crystal & symmetry & theory & ε2 at 633 nm \\
\hline
ScMnP & P4/nmm & ML-r²SCAN & 17.3 \\
ZnFeAl & I4mm & ML-r²SCAN & 19.6 \\
Sr2NiGe3 & Fmmm & ML-r²SCAN & 11.6 \\
Ti3VRu2 & P4/mmm & ML-r²SCAN & 32.1 \\
Hf3TiMn4 & P-3m1 & ML-r²SCAN & 11.7 \\
Dy2Cu19S11 & C2 & ML-r²SCAN & 6.5 \\
Ba4SbP2 & I-42d & ML-r²SCAN+rVV10 & 1.6 \\
CaMgAl4Ru2 & Cmce & ML-r²SCAN & 14.2 \\